Estimates, from a fitted model

For each compound: ML-estimated highest phonon frequency [cm⁻¹]; ML-estimated Debye temperature θ_D [kelvins]; ML-estimated thermal conductivity κ [W/(cm K)]; ML-estimated melting temperature [K]
AgBiS6Sn2 is 333, 220, 0.0076, 990
rubidium copper sulfide RbCuS5 is 495, 210, 0.0111, 630
sodium iron nitride NaFeN is 651, 410, 0.122, 1200
magnesium manganese selenide MgMn2Se3 is 243, 250, 0.0236, 1500
zirconium copper oxide ZrCuO3 is 739, 450, 0.0422, 2000
LiBr0.2I0.8 is 180, 200, 0.0085, 760
silver potassium nitride AgKN2 (P4_2/mmc, No. 131) is 1496, 220, 0.0225, 690
calcium metaplumbate is 591, 380, 0.0277, 1700
rubidium copper chloride Rb2CuCl6 is 335, 160, 0.0092, 590
Nb4O22Sr8TiZn2 is 834, 420, 0.0190, 2000
LiSi0.1C0.9NO is 2197, 410, 0.0288, 770
Ca2SbN is 606, 290, 0.0277, 1400
Ni2.94Co0.06Sn4 intermetallic is 246, 290, 0.311, 1100
lanthanum cerium boride La0.9Ce0.1B6.2 is 1230, 730, 0.79, 3000
Cs3BiBr6 is 160, 110, 0.00291, 870
sodium carbide NaC8 is 1589, 600, 0.92, 1700
rubidium tin tribromide is 124, 130, 0.00426, 600
tin germanide Sn4Ge3 is 245, 250, 0.070, 650
indium iron antimonide In0.69Fe0.31Sb is 189, 210, 0.0500, 790
HO2Yb is 1828, 400, 0.0435, 1700
Cs1.92Rb0.08LiMnC6N6 is 2119, 220, 0.0155, 710
HCaBrO (Pnma) is 2426, 260, 0.0272, 960
europium lead carbide Eu11Pb3C8 is 570, 190, 0.0229, 1400
europium mercury fluoride EuHg3F9 is 457, 210, 0.0109, 930